Estimates for ideal, clean interfaces

With ML-estimated r2SCAN+rVV10, we obtain for BaNb4O6 (100) (P4/mmm) deposited on RbI (100) (Fm-3m) (remark: this method failed a lab check: work of separation) a work of separation of 0.4 J/m2. Calculations on LiAlGe (110) (F-43m) deposited on Pb2ZrTiO6 (110) (I4mm) [perovskite (100)] with ML-estimated r2SCAN+rVV10 yield a work of separation of 1.3 J/m2. With ML-estimated r2SCAN+rVV10, we obtain for Fm-3m Rh(111) on Pm-3n Nb3Sn(110) a work of separation of 5.4 J/m2. With ML-estimated r2SCAN+rVV10, we obtain for Fd-3m LiZn(110) on I4/mcm Mo5Si3(101) a work of separation of 2.7 J/m2. Calculations on P42/mnm GeO2(100) on P4/nmm LaOBr(001) with ML-estimated r2SCAN+rVV10 yield a work of separation of 0.2 J/m2. With ML-estimated r2SCAN+rVV10, we obtain for Nb5Ge3 (110) (I4/mcm) deposited on Ir (110) (Fm-3m) a work of separation of 5.5 J/m2. Calculations on Cu3Al (100) (Pmmn) deposited on MgCN2 (01-12) (R-3m) with ML-estimated r2SCAN+rVV10 (remark: this method failed a lab check: work of separation) yield a work of separation of 0.5 J/m2. Calculations on ZnTe (110) (F-43m) deposited on GeS (001) (Pnma) with ML-estimated r2SCAN+rVV10 yield a work of separation of 0.3 J/m2. With ML-estimated r2SCAN+rVV10, we obtain for CoSi (100) (P2_13) deposited on TiO (20-1) (C2/m) a work of separation of 2.7 J/m2. With ML-estimated r2SCAN+rVV10, we obtain for Pnma CaZrO3(100) on Fm-3m MgSe(100) a work of separation of 0.8 J/m2. Calculations on Pm-3n Nb3Sn(110) on R-3m SrSn2As2(0001) with ML-estimated r2SCAN+rVV10 yield a work of separation of 2.4 J/m2. Calculations on Cu (100) (Fm-3m) deposited on ZnSe2 (110) (Pa-3) with ML-estimated r2SCAN+rVV10 (remark: this method failed a lab check: work of separation) yield a work of separation of 1.9 J/m2. With ML-estimated r2SCAN+rVV10, we obtain for TiRe (111) (Pm-3m) deposited on MoB (001) (I4_1/amd) a work of separation of 5 J/m2. With ML-estimated r2SCAN+rVV10, we obtain for a Ca (001) coating on LiAlO2 (100) (remark: this method failed a lab check: a work of adhesion's change between two substrates) a work of separation of 0.5 J/m2. Calculations on Nb3Sn (110) (Pm-3n) deposited on HfW2 (110) (Fd-3m) with ML-estimated r2SCAN+rVV10 yield a work of separation of 6.9 J/m2. Calculations on Fm-3m TaN(100) on P-31m CdAs2O6(10-10) with ML-estimated r2SCAN+rVV10 (remark: this method failed a lab check: work of separation) yield a work of separation of 3.6 J/m2. Calculations on Fm-3m ErSb(100) on Im-3m Fe(100) with ML-estimated r2SCAN+rVV10 yield a work of separation of 2.1 J/m2. With ML-estimated r2SCAN+rVV10, we obtain for NiB (111) (Cmcm) deposited on BiOCl (001) (P4/nmm) (remark: this method failed a lab check: work of separation) a work of separation of 0.3 J/m2. Calculations on Mo2GaC (10-12) (P6_3/mmc) deposited on Hf2Ge (211) (I4/mcm) with ML-estimated r2SCAN+rVV10 yield a work of separation of 3.4 J/m2. With ML-estimated r2SCAN+rVV10, we obtain for Ba4Sb2O (001) (I4/mmm) deposited on Si3Ge (112) (P-4m2) [diamond structure (110)] a work of separation of 1 J/m2. With ML-estimated r2SCAN+rVV10, we obtain for a Ti (0001) coating on layered boron nitride-structured BN (0001) (remark: this method failed its lab check) a work of separation of 0.8 J/m2. With ML-estimated r2SCAN+rVV10, we obtain for Pt3Ge (101) (I4/mcm) deposited on CuAlSe2 (103) (I-42d) (remark: this method failed a lab check: work of separation) a work of separation of 1.6 J/m2. With ML-estimated r2SCAN+rVV10, we obtain for P3121 AlAsO4(0001) on P-3m1 HfS2(0001) a work of separation of 0.3 J/m2. With ML-estimated r2SCAN+rVV10, we obtain for Ti6Ge5 (011) (Ibam) deposited on CsPbBr3 (010) (Pnma) (remark: this method failed a lab check: work of separation) a work of separation of 1.3 J/m2.